1. Mg2In2Ga3Rh2 (P-3m1): ML-DFT-r2SCAN plasma frequency ω_p 5.2 eV
2. Ti2Ni4P3 (Pnma): ML-r2SCAN+rVV10 plasma frequency ω_p 1.8 eV
3. Mg6Pd5O (P2/m): ML-DFT-r2SCAN plasma frequency ω_p 5.4 eV
4. Sc28Mn2Ni21Pd10 (P2_1): ML-DFT-r2SCAN Drude plasma frequency calculated with r2SCAN 2.7 eV
5. NiHf2Pd9 (P4/mmm): ML-DFT-r2SCAN plasma frequency ω_p 3.1 eV
6. Ca4AuSn3 (Pmm2): ML-DFT-r2SCAN plasma frequency ω_p 2.8 eV
7. GaVSb3 (Pbcm): ML-DFT-r2SCAN plasma frequency ω_p 2.5 eV
8. CaPr6Ga6Co8 (C2/c): ML-DFT-r2SCAN plasma frequency ω_p 1.4 eV
9. MnIrPdAl (I-4m2): ML-DFT-r2SCAN plasma frequency ω_p 3.0 eV
10. Rh4Zn3Sb (Im-3m): ML-DFT-r2SCAN plasma frequency ω_p 4.3 eV
11. Hf3Sc13Al2Si4Rh4 (I-43m): ML-DFT-r2SCAN plasma frequency ω_p 1.4 eV
12. LaNi2Si9 (P6/mmm): ML-DFT-r2SCAN plasma frequency ω_p 5.0 eV